Machine-learning estimates, not calculations

[ML-predicted HSE] SiC (carborundum) (space group F4̄3m, no. 216), Niᵢ diffusion, 3C, +1 charge state: migration barrier = 1.68 eV
[ML-r²SCAN] ZnTe (zinc telluride) (space group F4̄3m, no. 216), Siᵢ diffusion, zinc-blende, neutral: migration barrier = 0.49 eV
[surrogate HSE] ZrO₂ (zirconium oxide) (space group P4₂/nmc, no. 137), Cᵢ diffusion, tetragonal, +4 charge state: migration barrier = 1.46 eV
[ML-estimated r²SCAN] Ge (germanium) (space group Fd3̄m, no. 227), migration of the Ru_Ge–V_Ge pair, diamond-cubic, neutral: migration barrier = 1.42 eV
[ML-estimated r²SCAN] C (space group Fd-3m), Ba migration by the vacancy mechanism, diamond-cubic, on C's site, paired with a vacancy of C, charge +2: migration barrier = 9.27 eV
[surrogate r²SCAN] GaInAs₂ (space group P4̄m2, no. 115), Liᵢ diffusion, ordered zinc-blende, +1 charge state: migration barrier = 0.47 eV
[surrogate HSE] BAs (boron monoarsenide) (space group F4̄3m, no. 216), Ruᵢ diffusion, zinc-blende, +4 charge state: migration barrier = 2.89 eV
[ML-estimated HSE] BeO (beryllium monoxide) (space group P6₃mc, no. 186), Brᵢ diffusion, wurtzite, +1 charge state: migration barrier = 1.74 eV
[ML-estimated r²SCAN] TiO₂ (titanium(IV) oxide) (space group P4₂/mnm, no. 136), Mnᵢ diffusion, rutile, +3 charge state: migration barrier = 1.13 eV
[ML-predicted HSE] GaAs (gallium monoarsenide) (space group F4̄3m, no. 216), migration of the Cl_As–V_As pair, zinc-blende, -1 charge state: migration barrier = 2.71 eV
[ML-HSE] HfO₂ (hafnium dioxide) (space group Pca2₁, no. 29), Nᵢ diffusion, polar orthorhombic, -3 charge state: migration barrier = 1.32 eV
[ML-r²SCAN] Ga2O3 (space group C2/m), vanadium migration by the interstitial mechanism, β-phase, charge +2: migration barrier = 0.91 eV